To the reader: each result here is what a machine-learned model estimates the named functional would give, not a calculation or measurement. Some random noise has been added.

This section concerns the tantalum–platinum complex (Ta<sub>In</sub>–Pt<sub>i</sub>) in bixbyite In<sub>2</sub>O<sub>3</sub> (No. 206), whose E<sub>b</sub> for neutral defects (energy cost of separating the pair) in ML-predicted HSE06 is about 0.90 eV.
Estimated pairing energy (neutral pair from neutral constituents, energy cost of separating the pair) for O-site Si adjacent to Ga-site La (SiO–LaGa) in monoclinic Ga2O3 (ML-predicted HSE06): about -0.72 eV.
Going by ML-predicted HSE06, the complex binding energy for neutral pair from neutral constituents (isolated defects minus complex) for a Nb$_{i}$-Zr$_{Cd}$ pair in zincblende CdTe should be 1.9 eV.
Note that the ML-predicted HSE06 pairing energy for neutral defects (isolated defects minus complex) for the (Si_In + V_O) complex in InGaZnO4 (P2/m, an ordered alloy) is about -0.7 eV.
Estimated complex binding energy for neutral defects (positive = bound) for the Cl–Sb complex (Cl(i)–Sb(W)) in 2H-WSe2 (ML-predicted HSE06): 0.80 eV.
For a system consisting of the Cd-P pair (CdZn–PTe) in cubic zinc telluride, the ML-predicted HSE06 binding energy (positive if they attract) (between neutral defects) is about 0.42 eV.
The ML-predicted HSE06 value of the E_bind (neutral defects, energy cost of separating the pair) for Sb on Te's site next to interstitial Ta in ZnTe (F-43m) is 2.2 eV.
Going by ML-predicted HSE06, the pairing energy (isolated neutral defects minus neutral pair, positive if bound) for a defect pair in monolayer MoSe2 with F substituting for Se next to one Y atom in place of a host Mo atom should be 2.4 eV.
